Estimated by a model fitted to DFT

| Formula | Method | Remark | Work of separation [J/m²] |
|---|---|---|---|
| orthorhombic ScGe(111)/hexagonal BaAgP(10-10) interface | ML-estimated r2SCAN+rVV10 | this method failed a lab check: work of separation | 1 |
| P4/mmm CuAu(110) on P21/m Ta2Se3(10-1) | ML-estimated r2SCAN+rVV10 | - | 0.9 |
| tetragonal TiAlN2(001) [rock salt (100)]/cubic AgBr(110) interface | ML-estimated r2SCAN+rVV10 | this method failed a lab check: work of separation | 1.1 |
| tetragonal InBi(102)/hexagonal CuAlO2(11-20) interface | ML-estimated r2SCAN+rVV10 | this method failed a lab check: work of separation | 0.6 |
| tetragonal Ba3TiS5(001)/cubic NbRuSb(100) interface | ML-estimated r2SCAN+rVV10 | - | 1.1 |
| rock-salt NaI(100)/tetragonal NaMgAs(001) interface | ML-estimated r2SCAN+rVV10 | - | 0.4 |
| Fm-3m Ag(110) on Fm-3m LiI(111) | ML-estimated r2SCAN+rVV10 | this method failed a lab check: work of separation | 0.6 |
| hexagonal NbAu2(10-10)/cubic SrPd2(110) interface | ML-estimated r2SCAN+rVV10 | - | 3.3 |
| α2-Ti3Al(0001)/orthorhombic ScAlN2(100) [wurtzite (11-20)] interface | ML-estimated r2SCAN+rVV10 | this method failed a lab check: work of separation | 3.2 |
| Pnma NiGe(001) on Pnma LaBO3(101) | ML-estimated r2SCAN+rVV10 | this method failed a lab check: work of separation | 0.8 |
| Pnma PdGe(101) on P63/mmc Ti(0001) | ML-estimated r2SCAN+rVV10 | - | 3.8 |
| cubic TiIr3(110)/rhombohedral BiI3(01-12) interface | ML-estimated r2SCAN+rVV10 | this method failed a lab check: work of separation | 2 |
| Im-3m Cr(110) on Pa-3 PdAs2(100) | ML-estimated r2SCAN+rVV10 | - | 3 |
| Pmmn CuTe(001) on P-1 Mg2V2O7(010) | ML-estimated r2SCAN+rVV10 | this method failed a lab check: work of separation | 0.3 |
| Pm-3m ZrRu(110) on P4/mcc TaTe4(100) | ML-estimated r2SCAN+rVV10 | - | 1.7 |
| Ni(001) on Mo2N(101) (anti-anatase structure) | ML-estimated r2SCAN+rVV10 | this method has passed no lab check, and failed one on pairs that react | 4 |
| trigonal Ti6O(0001)/cubic LaNi2(111) interface | ML-estimated r2SCAN+rVV10 | - | 3 |
| Pm-3m Cu3Au(110) on Fd-3m HfW2(111) | ML-estimated r2SCAN+rVV10 | - | 4.3 |
| cubic SrS(100)/cubic CaO(100) interface | ML-estimated r2SCAN+rVV10 | - | 0.5 |
| Sc(0001) on B-ended MgB2(0001) (aluminium diboride structure) | ML-estimated r2SCAN+rVV10 | this method has passed no lab check, and failed one on pairs that react | 5.9 |
| I4/mmm TiAl3(101) on R-3m AgInO2(01-12) | ML-estimated r2SCAN+rVV10 | this method failed a lab check: work of separation | 2.6 |
| cubic LaZn(100)/tetragonal HgCdTe2(100) [zincblende (110)] interface | ML-estimated r2SCAN+rVV10 | this method failed a lab check: work of separation | 2.1 |
| hexagonal Ti3Se4(10-10)/cubic Ca3SnO(100) interface | ML-estimated r2SCAN+rVV10 | this method failed a lab check: work of separation | 1.2 |
| pyrochlore La2Zr2O7(110)/pyrochlore Ca2Nb2O7(110) interface | ML-estimated r2SCAN+rVV10 | - | 2.6 |
| cubic RuAl(100)/xenotime TbPO4(110) interface | ML-estimated r2SCAN+rVV10 | this method failed a lab check: work of separation | 1.4 |
| 413 MAX phase AlTi4N3(0001)/tetragonal Nb3B2(110) interface | ML-estimated r2SCAN+rVV10 | - | 5.3 |
| tetragonal WB(112)/fcc Cu(110) interface | ML-estimated r2SCAN+rVV10 | - | 3.3 |
| hexagonal Hf(0001)/orthorhombic TiGe2(001) interface | ML-estimated r2SCAN+rVV10 | - | 3.8 |
| rhombohedral NiS(11-20)/hexagonal MoSe2(0001) interface | ML-estimated r2SCAN+rVV10 | this method failed a lab check: work of separation | 0.4 |
| fcc Pt(111)/tetragonal Ir3Si(110) interface | ML-estimated r2SCAN+rVV10 | - | 4.4 |
| cubic LaPb3(110)/cubic Co2MnSi(110) interface | ML-estimated r2SCAN+rVV10 | - | 2.1 |
| bcc Ra(100)/CsCl-type PrCd(100) interface | ML-estimated r2SCAN+rVV10 | - | 1.2 |